Estimates for ideal, clean interfaces

At the ML-predicted r2SCAN+rVV10 level, the I-42d CuAlS2(101)/P21/c LaTaO4(001) interface shows an interfacial work of separation of 0.93 J/m2.
According to ML-predicted r2SCAN+rVV10, the P63/mmc V2AlC(10-10)/P42/mnm IrO2(100) interface has an interfacial work of separation of 3.17 J/m2.
At the ML-predicted r2SCAN+rVV10 level, R-3m PtCoO2(0001) on P21/c MoO2(10-1) shows an interfacial work of separation of 3.63 J/m2.
According to ML-predicted r2SCAN+rVV10, the P6/mmm LaZn5(10-10)/Pmmn Cu3Ge(100) interface has an interfacial work of separation of 2.26 J/m2.
According to ML-predicted r2SCAN+rVV10, the Pm-3m CuAu3(110)/Fm-3m Al(100) interface has an interfacial work of separation of 2.88 J/m2.
At the ML-predicted r2SCAN+rVV10 level, the Fm-3m Pt(111)/P4/mmm FePt(001) interface shows an interfacial work of separation of 5.05 J/m2.
According to ML-predicted r2SCAN+rVV10, P42/mnm V8N(100) on P63/mmc TaS2(0001) has an interfacial work of separation of 3.23 J/m2.
At the ML-predicted r2SCAN+rVV10 level, the Pm-3m TlBr(100)/P-4m2 Si3Ge(210) [diamond structure (310)] interface shows an interfacial work of separation of 0.6 J/m2.
According to ML-predicted r2SCAN+rVV10, P21/c NdSe2(10-2) on P-62m SrAs(10-10) has an interfacial work of separation of 1.22 J/m2.
According to ML-predicted r2SCAN+rVV10, Fm-3m ScAs(100) on P41212 MgAs4(100) (remark: this method failed a lab check: work of separation) has an interfacial work of separation of 0.72 J/m2.
According to ML-predicted r2SCAN+rVV10, the Cmcm CaAg(010)/I41md NbAs(001) interface has an interfacial work of separation of 2.03 J/m2.
According to ML-predicted r2SCAN+rVV10, the P4/mmm NbIr(110)/P6/mmm TiB2(10-11) interface has an interfacial work of separation of 5.03 J/m2.